Surrogate-model predictions

ML-r2SCAN+rVV10 run on P-3m1 Sc2C(0001) on top of P-3m1 CaZn2As2(0001) (remark: this method failed a lab check: work of separation) finished: work of separation = 2.08 J/m²
ML-r2SCAN+rVV10 run on I4/mmm KrF2(101) on top of P63/mmc MoSe2(0001) finished: work of separation = 0.26 J/m²
ML-r2SCAN+rVV10 run on P41212 SiO2(001) on top of R-3c GaF3(10-14) finished: work of separation = 2.03 J/m²
ML-r2SCAN+rVV10 run on P-62m Pd2Si(11-21) on P42/mnm TaO2(100) finished: work of separation = 1.36 J/m²
ML-r2SCAN+rVV10 run on C2/m BaBiO3(10-1) on top of I-42d CuAlTe2(001) finished: work of separation = 1.04 J/m²
ML-r2SCAN+rVV10 run on P-3m1 Ti2O(01-11) on top of I4/m Ti5Se4(110) finished: work of separation = 1.78 J/m²
ML-r2SCAN+rVV10 run on P-62m TaN(11-20) on top of Im-3m Fe(100) finished: work of separation = 3.86 J/m²
ML-r2SCAN+rVV10 run on Fm-3m ZrB12(100) on Pnma HfSi(210) finished: work of separation = 3.4 J/m²
ML-r2SCAN+rVV10 run on I4/mmm Sr3Ti2O7(001) on top of Fm-3m Na2S(110) finished: work of separation = 0.46 J/m²
ML-r2SCAN+rVV10 run on P4/nmm TmOI(001) on Amm2 BaTiO3(010) finished: work of separation = 0.3 J/m²
ML-r2SCAN+rVV10 run on P-3m1 Ni2In3(10-10) on top of Fm-3m NaBr(100) (remark: this method failed a lab check: work of separation) finished: work of separation = 0.4 J/m²
ML-r2SCAN+rVV10 run on Cm AlGa3N4(010) [wurtzite (11-20)] on top of Fd-3m ZnAl2O4(111) finished: work of separation = 2.32 J/m²
ML-r2SCAN+rVV10 run on P-6m2 NbN(10-10) on top of P-3m1 PtSe2(0001) finished: work of separation = 0.38 J/m²
ML-r2SCAN+rVV10 run on Fd-3m Ge(100) on top of F-43m BP(100) finished: work of separation = 2.15 J/m²
ML-r2SCAN+rVV10 run on I4/mcm Hf2Ge(101) on top of P-3m1 MgAl2C2(10-11) (remark: this method failed a lab check: work of separation) finished: work of separation = 1.98 J/m²
ML-r2SCAN+rVV10 run on Pm-3m TiTc(111) on top of P-3m1 CaI2(0001) (remark: this method failed a lab check: work of separation) finished: work of separation = 0.52 J/m²